# ML estimates for known or invented materials (not calculations)

crystal  space group  case  functional  remark  result
Ba₂MnMo₂P₂O₁₄  P2₁/c  -  ML-r2SCAN+U  -  log moment slope with log volume 0.03
zinc tellurium oxide glass (Zn₀.₆₄Te₀.₃₆O₁.₃₆)  -  -  ML-r2SCAN+rVV10  a learned potential made the glass  mean coordination of the cations 4.22
Y₇MgTaAl₇O₂₄  Amm2  -  ML-r2SCAN shifted to the HSE06 gap  -  onset of direct absorption at 10 per μm 3.18 eV
La₄Sn₃O₁₂  P1  Al_Sn defect, in the growth regime where the defect forms most readily  ML-r2SCAN with HSE06 band edges  further charges may be stable  formation energy with Fermi level at valence band top (charge -1) 2.92 eV
La2Pt4P3Sn  P-4m2  -  ML-r2SCAN meta-GGA  -  formation energy with spin-orbit coupling -1.05 eV/atom
Cu₆Te₃Se₈  P-31m  -  ML-r2SCAN+rVV10  -  reflectance (550 nm) 53.7 %
BaIn₂Sb  P4mm  -  ML-r2SCAN+rVV10  -  reflectance (550 nm) 49.5 %
CsRbSrPbF₆  Cmcm  -  ML-PBE0  -  net moment 0.000 μB per atom
C₁₀H₆Mg₂O₂  P-1  -  ML-HSE06 hybrid DFT  -  estimated least direct gap 3.78 eV
Ba₂Zn₄Pd₃Sn  P-4m2  -  ML-r2SCAN meta-GGA  -  reflectance (450 nm) 52.3 %
niobium oxytriiodide  P-42₁m  evaluated at temperature T = 300 K  ML-r2SCAN+rVV10  -  lattice thermal conductivity in 100 nm grains 2.52 W/(m K)
scandium(III) telluride  Fddd  I_Te defect, in the growth regime where the defect forms most readily  ML-r2SCAN+rVV10 with HSE06 band edges  further charges may be stable  formation energy with Fermi level at valence band top (charge -1) 2.01 eV